## Na$_{2}$Hf$_{8}$(CN$_{2}$)$_{5}$N$_{8}$ (space group R-3m)
ML-HSE06 results
electronic permittivity: 4.92

## K$_{3}$FeO$_{3}$ (space group Pmma)
ML-r2SCAN results
electronic permittivity: 3.10

## Sr$_{3}$Bi$_{4}$O$_{9}$ (space group P-1)
ML-r2SCAN results
electronic permittivity: 4.38

## Ag$_{3}$Ga$_{2}$AlSe$_{6}$ (space group I-4)
ML-r2SCAN results
electronic permittivity: 7.17

## ZnAl$_{2}$Se$_{2}$S$_{2}$ (space group C2)
ML-HSE06 results
electronic permittivity: 5.10

## ordered Cs$_{3.5}$Rb$_{0.5}$Fe$_{2}$S$_{5}$ (space group R-3)
ML-r²SCAN+rVV10 and HSE06 results
electronic permittivity: 3.97

## K$_{3}$GaSe$_{3}$ (space group P2$_{1}$/c)
ML-r2SCAN results
electronic permittivity by r2SCAN: 3.78

## Sr$_{4}$ZnF$_{10}$ (space group Cmcm)
ML-r²SCAN0 results
electronic permittivity: 2.05

## Ba4Ca8Pt3O18 (space group R-3c)
ML-HSE06 results
electronic permittivity: 4.05

## CaSn$_{2}$Se$_{3}$ (space group Cmc2$_{1}$)
ML-r²SCAN and r²SCAN+rVV10 results
electronic permittivity: 10.9

## ordered Ba$_{1.5}$Ca$_{0.5}$Hf$_{3}$SnO$_{10}$ (space group Pnma)
ML-r2SCAN results
electronic permittivity: 4.15

## KB$_{4}$O$_{6}$ (space group R-3)
ML-r²SCAN and HSE06 results
electronic permittivity: 2.41